Approximate values from a learned model for known or invented materials:

Compound; Space group; System; Theory; Remark; Result
trigonal Ca2Ga2S5; P-3m1; S_Ca defect, in the growth that favours it most; ML-r2SCAN+rVV10 with HSE06 band edges; further charges may be stable; defect formation energy with E_F halfway between the VBM and CBM 1.5 eV
tetragonal LiGa2InO4; I-42m; Ga_In defect, in the growth that favours it most; ML-r2SCAN with HSE06 band edges; further charges may be stable; defect formation energy with E_F halfway between the VBM and CBM 1.1 eV
monoclinic Rb2Pb3O6; C2/m; F_i defect; an ML model of the study of a defect (r2SCAN, against HSE06's band edges); further charges may be stable; energy of formation of the defect with the Fermi energy at the gap centre, in the growth limit that favours it 0.9 eV
triclinic Rb3GePSe7; P-1; As_Se defect, in the growth that favours it most; ML-r2SCAN+rVV10 with HSE06 band edges; further charges may be stable; defect formation energy with E_F halfway between the VBM and CBM 1.1 eV
cubic In4As3P; P-43m; S_As defect, in the growth that favours it most; ML-r2SCAN+rVV10 with HSE06 band edges; further charges may be stable; defect formation energy with E_F halfway between the VBM and CBM -0.1 eV
cubic Sc3Y5O12; Ia-3d; v_O defect; an ML model of the study of a defect (r2SCAN, against HSE06's band edges); further charges may be stable; energy of formation of the defect with the Fermi energy at the gap centre, in the growth limit that favours it -1.7 eV
SrMgO2; I41/amd; interstitial O, in the growth that favours it most; ML-r2SCAN with HSE06 band edges; further charges may be stable; defect formation energy with E_F halfway between the VBM and CBM 1.3 eV
rhombohedral Sr5TeSe4; R-3m; I_Te defect, in the growth that favours it most; ML-r2SCAN with HSE06 band edges; further charges may be stable; defect formation energy with E_F halfway between the VBM and CBM -1.1 eV